These calculated values have been blurred a little, so none is exact.

For the energy of segregation to the interface from within Si<sub>0.75</sub>Ge<sub>0.25</sub> of Sb in place of Ge or Si at the interface of Si0.75Ge0.25 on Si(110) (0.6×10¹⁴ per cm²) (remark: the alloy is an ordered stand-in), approximate r2SCAN yields -0.04 eV.
The approximate r2SCAN value of the E(Ge site, Si<sub>0.25</sub>Ge<sub>0.75</sub> atomic layer 3) − E(main interface site) for Ge on (001)-oriented Si<sub>0.25</sub>Ge<sub>0.75</sub> with As occupying Ge or Si lattice sites at the interface (1.59×10¹⁴/cm²) (remark: the alloy is an ordered stand-in) is about 0.0 eV.
If you need the dopant energy on the Ga lattice site in the second In<sub>0.25</sub>Ga<sub>0.75</sub>As atomic layer from the interface, relative to the primary interface site for Ge incorporated on Ga or In sites at the In<sub>0.25</sub>Ga<sub>0.75</sub>As/GaAs(001) heterojunction interface (1.56×10¹⁴/cm²), approximate r2SCAN gives about 0.01 eV.
Within approximate r2SCAN+rVV10 with HSE06 band edges, the band offset VBM(GeH) − VBM(GaS) for the 2D heterostructure GaS/GeH (remark: this method failed a lab check: barrier for holes) comes to about 1.34 eV.
